MgS2O3 [Pnma, #62], interstitial O, in the growth that favours it most / ML-r2SCAN with HSE06 band edges (remark: further charges may be stable) / formation energy with the Fermi level at midgap 2.10 eV
MgCdGe2P4 [I-4], C on P's site / an ML model of the study of a defect (r2SCAN, against HSE06's band edges) (remark: further charges may be stable) / E_form (mid-gap Fermi level, growth conditions favoring the defect) 2.32 eV
Li2S (lithium sulfide) [P43212, #96], interstitial Li, in the growth that favours it most / ML-r2SCAN with HSE06 band edges (remark: further charges may be stable) / formation energy with the Fermi level at midgap -0.20 eV
CdZn4O5 [I-4m2], Mg on Cd's site, in the growth that favours it most / ML-r2SCAN with HSE06 band edges (remark: further charges may be stable) / formation energy with the Fermi level at midgap -0.06 eV
Ba2SrC4N2 [P21/c, #14], interstitial Ba, in the growth that favours it most / ML-r2SCAN+rVV10 with HSE06 band edges (remark: further charges may be stable) / formation energy with the Fermi level at midgap 1.32 eV
CaB2O4 [Fd-3m, #227], interstitial O, in the growth that favours it most / ML-r2SCAN with HSE06 band edges (remark: further charges may be stable) / formation energy with the Fermi level at midgap 1.46 eV
CaBiTe2F [P4/nmm, #129], H interstitial / an ML model of the study of a defect (r2SCAN+rVV10, against HSE06's band edges) (remark: further charges may be stable) / E_form (mid-gap Fermi level, growth conditions favoring the defect) 1.13 eV
Pb2TeO5 [C2/c], Pb vacancy, in the growth that favours it most / ML-r2SCAN with HSE06 band edges (remark: further charges may be stable) / formation energy with the Fermi level at midgap 1.19 eV